ML-r²SCAN gives Na2ScAlS4 (space group #10) a mh of 0.88 m_0. ML-r2SCAN with HSE06 band edges predicts that ZrAl3 on β-Ga2O3(001) (remark: this method failed a lab check) has an n-type Schottky barrier height of -0.08 eV. ML-r2SCAN with HSE06 band edges gives In2AsP(001) contacted by MoN (remark: this method failed a lab check) an n-type Schottky barrier height of -0.08 eV. ML-r2SCAN with HSE06 band edges predicts that Pt vacancy in Na2Pt(IO3)6 (space group P3) (remark: further charges may be stable) has a (-/0) charge transition level above the VBM of 1.50 eV. ML-HSE gives Cs2PTe3 (space group P21/m) a predicted electronic band gap of 1.49 eV. ML-r²SCAN gives the (11-20) Rb2NaAl6Ge15Au3 surface (space group #186) a work function φ of 4.12 eV. ML-r2SCAN with HSE06 band edges predicts that Al substituting for Sn (Al_Sn) in SnTiO4 (space group #13) (remark: further charges may be stable) has a (-/0) charge transition level above the VBM of 1.01 eV. ML-r²SCAN gives amorphous Zn-Ta-O (cation ratio Zn:Ta = 73:27) (remark: a learned potential made the glass) a DC dielectric constant of 15.9. ML-r²SCAN gives Ru9Ge4B2 (space group #121) a compression modulus of 255 GPa. ML-r2SCAN+rVV10 predicts that Rb4Cd2IBr3F4 (space group #8) (remark: without LO-TO splitting) has a top zone-centre optical mode of 362 cm^-1. ML-r²SCAN gives Au4Ga2In (space group #162) a formation energy per atom of -0.15 eV atom⁻¹. ML-r²SCAN predicts that a neutral Se-site vacancy (V_Se) in Sb3Se4 (space group #12) (selenium chemical potential at its upper limit) has a formation energy E_f of 0.83 eV. ML-r2SCAN+rVV10 gives B6H5AlO6P2 (space group #14) a mh of 3.18 m_0. ML-r²SCAN gives NbAu2 on AlGaAs2(110) an interfacial energy σ of 1.12 J m⁻². ML-r²SCAN predicts that Ca3Y3Cu3Po2Se6S (space group #2) has a static dielectric constant ε0 of 16.7. ML-HSE06+SOC predicts that an In0.5Ga0.5As0.5Sb0.5/In0.375Al0.625As0.375Sb0.625 heterostructure, pseudomorphic on Al0.8125Ga0.1875Sb(001) (remark: this method failed a lab check) has a valence band step from the second layer to the first layer of 0.20 eV. ML-r²SCAN gives Ca6Al3In3Ir6Ru2 (space group P4/mmm) a predicted electronic band gap of 0.00 eV. ML-r²SCAN gives the (100) Zr2Ni5Rh surface (space group #38) a work function φ of 4.41 eV. ML-r²SCAN predicts that Ti3N4 (space group I-43d) (temperature: 300) has an average lattice thermal conductivity κL at 300 K without isotope scattering (Boltzmann transport equation, r2SCAN) of 7.6 W/m-K. ML-r²SCAN gives a solid solution of magnesium in platinum at a temperature of 850 K a ΔG_seg (bulk → GB) of 0.05 eV. ML-r²SCAN gives a-SiO2/(Ce,P)Ox/a-HfO2 (Ce:P = 75:25 in the interlayer) (remark: a learned potential made the glass; this method failed a lab check; the HfO2 is largely crystalline) a change in threshold voltage of -0.562 V. ML-r2SCAN+rVV10 predicts that InRuI6 (space group C2) has a mh of 2.44 m_0. ML-r2SCAN+rVV10 with HSE06 band edges predicts that Li substituting for Cd (Li_Cd) in BaMgCdTe3 (space group #63) (remark: further charges may be stable) has a (-/0) charge transition level above the VBM of 0.09 eV. ML-HSE06+SOC predicts that a MgS1−xTex (x = 0.1875)/InxAl1−xAs (x = 0.4375) heterostructure, pseudomorphic on InP(001) (remark: this method failed a lab check) has a valence band step from the second layer to the first layer of -1.18 eV. ML-r²SCAN predicts that amorphous Si-B-Sn-O (cation ratio Si:B:Sn = 63:32:5) (remark: a learned potential made the glass) has a DC dielectric constant of 3.96. ML-r2SCAN+U predicts that Ta4MnCr3O16 (space group #35) (remark: without LO-TO splitting) has a top zone-centre optical mode of 863 cm^-1. ML-RPBE gives the (02-21) Dy2HgGe4Au surface (space group #143) a ΔE_H (RPBE) of -0.08 eV. ML-r2SCAN+rVV10 gives 4H SiC(0001)A on F-43m ThNiSn(100) (remark: this method failed a lab check) a work of separation per unit area of 3.42 J m⁻². ML-r²SCAN predicts that CaAg (space group #63) (remark: without LO-TO splitting) has a top zone-centre optical mode of 173 cm^-1. ML-r2SCAN+rVV10 predicts that cubic Pt(110) on orthorhombic Sr3Sn2O7(001), lattice match 2 (remark: this method failed a lab check) has a work of separation per unit area of 1.80 J m⁻². ML-r2SCAN with HSE06 band edges predicts that In substituting for K (In_K) in K7Rb7Ta2O12 (space group #156) (remark: further charges may be stable) has a (0/+) charge transition level above the VBM of 2.34 eV. ML-r²SCAN predicts that Ba2Hf5Ti5Cu3Pt3 (space group #17) has a ρ(300 K) of 80 μΩ-cm.